Estimated by a model fitted to DFT

Ge, N interstitial adjacent to the O interstitial; estimated HSE06 (remark: shallow levels aren't counted); acceptor ionization energy (0/-): 0.62 eV
HfSiO4 (I41/amd), Sr on Si's site next to Y on Hf's site; ML-predicted HSE06 (remark: shallow levels aren't counted); (+/0) defect level above the top of the valence band: 0.92 eV
rhombohedral AlLaO$_3$ (R$\bar{3}$c, No. 167), Be atom occupying an Al lattice site adjacent to a Se atom occupying an O lattice site; ML-estimated HSE06 (remark: shallow levels aren't counted); (3+/+) defect level above the top of the valence band: 1.09 eV
orthorhombic HfO$_2$ (Pca2$_1$, No. 29), B atom occupying a Hf lattice site adjacent to a W atom occupying a Hf lattice site; ML-estimated HSE06 (remark: shallow levels aren't counted); (+/0) defect level above the top of the valence band: 3.37 eV